The numbers that follow are not calculations or measurements: all are machine-learned estimates of what the specified method would give. Some random noise has been added.

The short answer is that the estimated HSE06 neutral binding energy (referenced to the two isolated neutral defects, positive if pairing is favoured) for the 1NN complex of Au substituting for Si with one Au atom in place of a host Si atom in 4H-SiC is 1.17 eV.
Turning to an extra Zr atom between lattice sites directly beside Pd at a site normally held by Ge in SiGe (F-43m), the estimated HSE06 binding energy (separated minus paired, all defects neutral) amounts to about 1.9 eV.
Based on estimated r2SCAN, the solute segregation energy (energy with the dopant at its preferred interface site less that with it in the semiconductor) for As substituting for Si at the boundary between Si(001) and a film of Zr2Cu (relaxed from COD 1524981) (remark: an idealized interface) is estimated at -1.1 eV.
The value we adopt for the estimated HSE06 defect-pair binding energy (all species neutral, positive for attraction) of one Zr atom in an interstitial position and an extra Cr atom between lattice sites on neighbouring sites in Ge is 1.62 eV.
At the estimated r2SCAN level, the segregation energy (dopant energy at the best interface site minus that inside the semiconductor) for a single Cr interstitial at the interface between Pt3Sn and Ge(001) (remark: an idealized interface) is about -2.1 eV.
We consider the nearest-neighbour pair of one Ag atom in place of a host Ge atom and Sr at a site normally held by Si in SiGe, ordered as zinc blende (the real alloy is random) (remark: all defects neutral), for which the estimated HSE06 pair binding energy is 1.8 eV.
In this work, the relaxed interfacial work of separation for Rh(001) on ZnGa2O4(001) (spinel structure) with a sheet density of 8.7e14 Cl atoms per cm² between them (remark: this method failed a lab check: a work of adhesion's change between two substrates) at the estimated r2SCAN+rVV10 level is 0.6 J/m2.
According to estimated r2SCAN, the dopant segregation energy (positive if the dopant prefers the semiconductor interior to every interface site) for the N_Si substitutional defect sitting between the Cd (hcp) film and the Si(110) surface (remark: an idealized interface) equals about -2.47 eV.
The estimated r2SCAN+rVV10 number for the impurity-modified work of separation of the In(101)/rock salt-type TaN(110) interface after the addition of 1/3 ML of Cr (remark: this method has passed no lab check, and failed one on pairs that react) is about 2.4 J/m².
When a complex of one S atom in an interstitial position and substitutional F on the O site at nearest-neighbour separation in La2O3 is treated with estimated HSE06, the pair binding energy (energy of the isolated neutral defects minus that of the neutral pair) is about 3.2 eV.
Note on substitutional Ru on the Cu site as a nearest neighbour of substitutional N on the O site in cuprite Cu2O: pair binding energy (energy of the isolated neutral defects minus that of the neutral pair) with estimated HSE06 is 1.93 eV.
Question: For one Mg atom in place of a host Ge atom at the TiSi2/Ge(001) interface (remark: an idealized interface), what is the segregation energy (dopant energy at the best interface site minus that inside the semiconductor) in estimated r2SCAN? Answer: about -2.2 eV.
Checked the estimated HSE06 pair dissociation energy (energy needed to split the neutral pair into isolated neutral defects) for Y occupying one Mo site in the first coordination shell of a vacancy on the Mo sublattice in monolayer MoS2 and got about 1.28 eV.
